Estimates, from a fitted model

# ML-estimated stiffness coefficient C13 [GPa]; ML-estimated highest phonon frequency [cm⁻¹]
Co3Ge, 110 275
Sc2Hg3O6 (R-3c), 80 729
SrGd2CO5, 71 1190
Sn3As4, 30 198
InAsS4 (I-4), 22 417
Sc6TlGaSe5S6, 37 375
GeO, 11 571
Rb3SnCl7, 6.8 311
TiCu2O4, 110 770
Al0.91Sc0.09N, 110 812
Mg0.9Mn0.1O2H2, 12 3958
SiMo5C2, 200 668
ErGe2Rh2, 110 297
YBi(PO4)2, 58 1103
CPt3, 190 612
MnCdO3, 120 659